Machine-learning estimates, not calculations

Compound  Method  Separation work [J/m^2]
orthorhombic BaB2Se6(001)/tetragonal ZnSiAs2(110) interface  estimated r2SCAN+rVV10  0.27